Learned estimates of DFT results for known or invented materials.

amorphous ZrO2 with an Ir3Ru overlayer, with 7 interfacial O atoms per nm² by ML-r2SCAN meta-GGA (remark: a learned potential made the glass) → work per unit area to separate the interface without relaxation 2.00 J m-2
amorphous ZrO2 with a Ba3Bi overlayer by ML-r2SCAN meta-GGA (remark: a learned potential made the glass) → work per unit area to separate the interface without relaxation 2.71 J m-2
amorphous Al2O3 with a largely disordered Hf3Cr overlayer, with 2 interfacial O atoms per nm² by ML-r2SCAN meta-GGA (remark: a learned potential made the glass) → work per unit area to separate the interface without relaxation 3.70 J m-2
crystalline NbTiN2 on amorphous SiO2 by ML-r2SCAN meta-GGA (remark: a learned potential made the glass) → work per unit area to separate the interface without relaxation 0.79 J m-2
amorphous HfO2 with a Cd3Ta overlayer, with 4.5 interfacial O atoms per nm² by ML-r2SCAN meta-GGA (remark: a learned potential made the glass) → work per unit area to separate the interface without relaxation 2.63 J m-2
amorphous SiO2 with a Bi overlayer by ML-r2SCAN meta-GGA (remark: a learned potential made the glass) → work per unit area to separate the interface without relaxation 0.04 J m-2
AuSc on amorphous Al2O3 by ML-r2SCAN meta-GGA (remark: a learned potential made the glass) → work per unit area to separate the interface without relaxation 2.82 J m-2
amorphous HfO2 with a MgMo overlayer, with 4.5 interfacial O atoms per nm² by ML-r2SCAN meta-GGA (remark: a learned potential made the glass) → work per unit area to separate the interface without relaxation 3.14 J m-2